Estimates for ideal, clean interfaces

When I4/mmm NbPd3(001) on Pnma Ni2Ge(001) is calculated with ML-predicted r²SCAN+rVV10, the ideal work of separation is 4.24 J/m^2.

We ran ML-predicted r²SCAN+rVV10 on rhombohedral KLuS₂(0001) on wurtz-stannite Cu₂HgSiSe₄(010) and found that its ideal work of separation is 0.38 J/m^2.

We ran ML-predicted r²SCAN+rVV10 on Fm-3m ScSb(100) on P4/mmm MnPt(110) and found that its ideal work of separation is 2.33 J/m^2.

When cubic CoSi₂(110) on tetragonal TiSb₂(101) is calculated with ML-predicted r²SCAN+rVV10, the ideal work of separation is 2.21 J/m^2.

We ran ML-predicted r²SCAN+rVV10 on Cmc21 SrBi2Ta2O9(100) on Pnma SrSnO3(010) and found that its ideal work of separation is 1.83 J/m^2.

When a Tl(0001) coating on zircon-structured ZrSiO₄(101) is calculated with ML-predicted r²SCAN+rVV10 (remark: this method failed a lab check: a work of adhesion's change between two substrates), the ideal work of separation is 0.78 J/m^2.

When Im-3m Nb(100) on I4/m Ti4O5(100) is calculated with ML-predicted r²SCAN+rVV10, the ideal work of separation is 2.88 J/m^2.

When pyrochlore La₂Zr₂O₇(110) on orthorhombic GdAlO₃(100) is calculated with ML-predicted r²SCAN+rVV10, the ideal work of separation is 1.23 J/m^2.

We ran ML-predicted r²SCAN+rVV10 on orthorhombic W₂C(010) on B2 ErMg(111) and found that its ideal work of separation is 4.11 J/m^2.

We ran ML-predicted r²SCAN+rVV10 on orthorhombic SrCaGe(100) on trigonal BaMg₂Bi₂(101̄1) and found that its ideal work of separation is 0.8 J/m^2.

When Fm-3m ZrN(100) on Pnma SrIn2O4(001) is calculated with ML-predicted r²SCAN+rVV10 (remark: this method failed a lab check: work of separation), the ideal work of separation is 2.02 J/m^2.

We ran ML-predicted r²SCAN+rVV10 on cubic YPt₃(110) on α-V₂C(110) and found that its ideal work of separation is 5.68 J/m^2.

We ran ML-predicted r²SCAN+rVV10 on cubic CuI(100) on cubic InP(100) and found that its ideal work of separation is 1.53 J/m^2.

When F-43m BeS(111)A on Fm-3m CaF2(111) is calculated with ML-predicted r²SCAN+rVV10, the ideal work of separation is 0.76 J/m^2.

We ran ML-predicted r²SCAN+rVV10 on cubic K₂PtCl₆(100) on cubic OsSi(100) and found that its ideal work of separation is 1.12 J/m^2.

When Cmcm VB(010) on Cmcm YSi(001) is calculated with ML-predicted r²SCAN+rVV10, the ideal work of separation is 3.33 J/m^2.